## ScP [Fm-3m]
ML-r2SCAN+rVV10 results
incompressibility: 105 GPa

## Ni2Tl2O7 [C2]
ML-DFT-r2SCAN results
incompressibility: 88 GPa

## Al5P3S3 [Pmm2]
ML-r2SCAN+rVV10 results
incompressibility: 60 GPa

## AcMoB2O6 [R-3]
ML-r2SCAN+U results
incompressibility: 138 GPa

## Be8CaP6 [P-1]
ML-DFT-r2SCAN results
incompressibility: 84 GPa

## Ni6In2Ba3Ge3C2 [R-3m]
ML-DFT-PBEsol results
incompressibility: 76 GPa

## Se24K30Fe4O14 [P-1]
ML-r2SCAN+rVV10 results
incompressibility: 22.8 GPa

## PdSi64 [P-43m]
ML-DFT-r2SCAN results
incompressibility: 97 GPa

## Ga3VTi4 [I4/mcm]
ML-DFT-r2SCAN results
incompressibility: 127 GPa

## K7AsO2 [P21/m]
ML-r2SCAN+rVV10 results
incompressibility: 16.2 GPa

## AgPtTi2 [P2_1/m]
ML-DFT-r2SCAN results
incompressibility: 146 GPa

## Ag2CdAl2Zn [I4mm]
ML-r2SCAN+rVV10 results
incompressibility: 91 GPa

## Be2U3Sr2Na6Si5O26 [P2/c]
ML-DFT-r2SCAN results
incompressibility: 79 GPa

## NbNa4O4 [P2/c]
ML-DFT-r2SCAN results
incompressibility: 46.5 GPa

## Al4Te3SeF4 [P2_1/c]
ML-DFT-PBEsol results
incompressibility: 22.9 GPa

## Pt8AgCo2Al2 [Pmma]
ML-DFT-r2SCAN results
incompressibility: 214 GPa